Estimates from a network trained on simulations for materials that may not exist.

Crystal  Symmetry  Functional  Estimated band gap Eg [eV]
Mo3Ga2In2Mg2O16  P2_1/m  an ML model of an optimally tuned hybrid with spin-orbit coupling  2.47
NaMoO6As  Pna2_1  ML-DFT-HSE06  4.10
Pt6Ga2Ru7Li2Mo2  Amm2  ML-DFT-HSE06  0.00
Pu2NiRb3O9  P-3m1  ML-DFT-HSE06  1.81
Sc2Si3S9  P6_3/m  ML-HSE06+D3  2.92
VMoRbO6  P2_1/c  ML-DD-r2SCANH with spin-orbit coupling  5.10
Tl4K3LiBr8  R-3m  ML-DFT-HSE06  3.80
HfTi3Ge2C2  P3m1  ML-DFT-HSE06  0.00